Calculated results with some random noise added

approximate r2SCAN run on Y2O3 (space group Ia-3), Ta migration by the interstitial mechanism, bixbyite, charge +2, unpaired electrons: 3 (remark: If the spin changes on the way, to 1 unpaired electrons, the barrier in r2SCAN could be as low as 2.12 eV; If the spin changes on the way, to 1 unpaired electrons, the barrier in HSE06 could be as low as 2.26 eV) finished: migration barrier for 3D percolation = 2.27 eV
approximate HSE06 run on anatase titania, interstitial Ni diffusion, charge state +2, unpaired electrons: 2 finished: migration barrier for 3D percolation = 1.06 eV